Throughout this document, values are a machine-learned model's estimates of what the named functional would produce, not calculations or measurements. Some random noise has been added.

What does ML-r²SCAN+rVV10 give for the impurity-modified work of separation of the Ir(111)/PtCoO₂(01-12) (delafossite type) interface after the addition of 1.3e15 zirconium atoms per square centimetre (remark: this method has passed no lab check, and failed one on pairs that react)? about 3.61 J m⁻².
For reference, the ML-r2SCAN meta-GGA relaxed work of separation for Cu(001) bonded to Mo₂N(001) (anti-anatase type) with 4.4 atoms/nm² of carbon in between (remark: not checked against measurements) is about 1.8 J m⁻².
For the film-substrate work of separation (including relaxation, with the impurity remaining on the surface where it is more stable) for the interface between Sn(100) and Si₃N₄(0001) (β-silicon nitride structure) containing an amount of boron equivalent to 0.38 ML (remark: this method failed its lab check), the ML-r²SCAN+rVV10 value is about 0.76 J m⁻².
In the case of the Au(111)/LaGaO₃(010) (orthorhombic perovskite type) junction incorporating oxygen impurities at 1.3e15 cm⁻² (remark: this method failed a lab check: a work of adhesion's change between two substrates), the relaxed film-substrate work of separation from ML-r²SCAN+rVV10 is 0.86 J m⁻².
We report the ML-r2SCAN meta-GGA relaxed interfacial work of separation for Rh(111) bonded to Ta-terminated TaN(0001) (tungsten carbide structure) with 3.8e14 phosphorus atoms per square centimetre in between (remark: not checked against measurements) as about 5.02 J m⁻².
ML-r2SCAN meta-GGA predicts the work of separation (relaxed, with the impurity staying on whichever surface gives the lower energy) for C-terminated WC(0001) (tungsten carbide type) coated with Ca(111), with 9.5 boron atoms per square nanometre at the boundary (remark: not checked against measurements) to be 2.6 J m⁻².
Question: For a film of Ca(111) on TaN-terminated Ta₂N(-12-11) (ε-Fe2N type) with an amount of chromium equivalent to 1.50 ML at the interface (remark: this method has passed no lab check, and failed one on pairs that react), what is the relaxed separation work in ML-r²SCAN+rVV10? Answer: 2.5 J m⁻².
ML-r2SCAN meta-GGA | an overlayer of Al(001) on Ga₂O₃(010) (β-gallia structure) with 8.0 atoms of magnesium per square nanometre at the buried interface (remark: not checked against measurements) | work of separation after relaxation | about 1.4 J m⁻²
According to ML-r²SCAN+rVV10, the impurity-modified work of separation for the Mo(110)/Ti-terminated TiB₂(0001) (aluminium diboride type) interface with fluorine impurities at 9.5e14 cm⁻² (remark: this method has passed no lab check, and failed one on pairs that react) equals about 1.04 J m⁻².
What does ML-r2SCAN meta-GGA give for the film-substrate work of separation (including relaxation, with the impurity remaining on the surface where it is more stable) of a layer of W(110) on a substrate of N-terminated TaN(10-12) (tungsten carbide structure) with nitrogen at 12.9 atoms per nm² sandwiched between them (remark: not checked against measurements)? 1.4 J m⁻².
Based on ML-r2SCAN meta-GGA, the separation energy per unit area (after relaxation, impurity kept on the side that minimizes the energy) for W(110) on S-terminated Ti₂SC(0001) (211 MAX type) with 11.3 atoms of oxygen per square nanometre where the two meet (remark: not checked against measurements) is estimated at 0.1 J m⁻².
The ML-r2SCAN meta-GGA value of the impurity-modified work of separation for ZnO(10-10) (wurtzite type) covered first with hydrogen at an areal density of 4.0 nm^-2 and then with Ir(111) (remark: not checked against measurements) is 1.3 J m⁻².
Within ML-r²SCAN+rVV10, the interfacial work of separation for Co(0001) bonded to BaO(001) (rock salt type) with zirconium impurities at 3.9e14 cm⁻² in between (remark: this method failed a lab check: a work of adhesion's change between two substrates) comes to 1.3 J m⁻².
For a system consisting of LiF(001) (rock salt type) covered first with a sheet density of 5.8e14 oxygen atoms per cm² and then with Rh(111) (remark: not checked against measurements), the ML-r2SCAN meta-GGA relaxed adhesion energy (work per area to split the interface, minimized over which surface keeps the impurity) is about 0.22 J m⁻².
For a system consisting of a film of Zn(0001) on C-terminated WC(0001) (tungsten carbide type) with carbon impurities at 5.9e14 cm⁻² at the interface (remark: this method has passed no lab check, and failed one on pairs that react), the ML-r²SCAN+rVV10 relaxed work of separation (cost per unit area of detaching the film, with the impurity on the more favourable face) is about 1.18 J m⁻².
With the ML-r²SCAN+rVV10 functional, the relaxed work of separation (impurity left on the energetically preferred surface) for Ag(111) bonded to Pd₂Si(10-11) (Fe2P type) with 1/3 ML of sulfur in between (remark: this method has passed no lab check, and failed one on pairs that react) works out to 1.3 J m⁻².
Within the ML-r²SCAN+rVV10 approximation, the relaxed work of separation (impurity left on the energetically preferred surface) for Ag(111)/B-terminated TaB₂(0001) (aluminium diboride type) with 6.9 atoms/nm² of nitrogen between film and substrate (remark: this method has passed no lab check, and failed one on pairs that react) takes the value 1.55 J m⁻².
